Estimates from a network trained on simulations for possibly hypothetical materials

When Sr3AgHClF3 (#44) is calculated with ML-r2SCAN, the electron band mass is 0.71 m_0.
We ran ML-r2SCAN on Ra3MgSb2S9 (#194) and found that its electron band mass is 0.61 m_0.
When AlSbI6 (#12) is calculated with ML-r2SCAN+rVV10, the electron band mass is 0.86 m_0.
We ran ML-r2SCAN+rVV10 on C18H34B2FeN2 (#2) and found that its electron band mass is 11.0 m_0.
We ran ML-r2SCAN on CaCu(AsO4)(OH) (#19) and found that its electron band mass is 6.7 m_0.
When BaAuPuTe3 (#63) is calculated with ML-r2SCAN+rVV10, the electron band mass is 7.2 m_0.
We ran ML-r2SCAN on La3CuSbS7 (#4) and found that its electron band mass is 3.0 m_0.
When CaBi2SiO6 (#12) is calculated with ML-r2SCAN, the electron band mass is 0.60 m_0.